Machine-learning estimates, not calculations

When Sn substituting for Mo adjacent to Sn substituting for Mo in molybdenite (molybdenum(IV) sulfide) (space group P6₃/mmc, no. 194) is calculated with estimated HSE06 (remark: shallow levels aren't counted), the transition level above valence band (-1/-2) is 0.46 eV.
When interstitial F adjacent to the Cr interstitial in calcium difluoride (CaF₂) (space group Fm-3m, no. 225) is calculated with ML-HSE06 (remark: shallow levels aren't counted), the transition level above valence band (+2/+1) is 2.65 eV.
When Br on N's site next to a vacancy of Si in β-Si3N4 (space group P63/m) is calculated with ML-HSE06 (remark: shallow levels aren't counted), the transition level above valence band (+2/+1) is 0.09 eV.
When Mo substituting for Cu adjacent to Cl substituting for O in cuprite (dicopper oxide) is calculated with ML-predicted HSE06 (remark: shallow levels aren't counted), the transition level above valence band (+2/0) is 0.49 eV.
We ran ML-HSE06 on La substituting for Al adjacent to Be substituting for Al in wurtzite aluminium nitride (remark: shallow levels aren't counted) and found that its transition level above valence band (+1/0) is 0.64 eV.
We ran ML-estimated HSE06 on a substitutional Mo impurity adjacent to a substitutional B impurity in diamond (carbon) (remark: shallow levels aren't counted) and found that its transition level above valence band (0/-1) is 4.59 eV.
When La on Ti's site next to S on O's site in rutile TiO2 (space group P42/mnm) is calculated with ML-estimated HSE06 (remark: shallow levels aren't counted), the transition level above valence band (+1/-1) is 1.66 eV.
We ran surrogate HSE06 on Nb substituting for In adjacent to Cu substituting for In in c-indium sesquioxide (remark: shallow levels aren't counted) and found that its transition level above valence band (+2/+1) is 0.53 eV.
When a zirconium divacancy in hafnium zirconate (HfZrO₄) (space group Pc, no. 7) (ordered alloy) is calculated with surrogate HSE06 (remark: shallow levels aren't counted), the transition level above valence band (-3/-4) is 2.08 eV.
We ran estimated HSE06 on Cd on Si's site next to Ta on Hf's site in HfSiO4 (space group I41/amd) (remark: shallow levels aren't counted) and found that its transition level above valence band (-3/-5) is 7.15 eV.
We ran ML-predicted HSE06 on C substituting for Be adjacent to B substituting for Be in α-beryllia (remark: shallow levels aren't counted) and found that its transition level above valence band (+3/+1) is 4.21 eV.
We ran ML-HSE06 on La substituting for Ga adjacent to Al substituting for Ga in indium gallium zinc oxide (InGaZnO₄) (space group P2/m, no. 10) (ordered alloy) (remark: shallow levels aren't counted) and found that its transition level above valence band (+1/0) is 0.35 eV.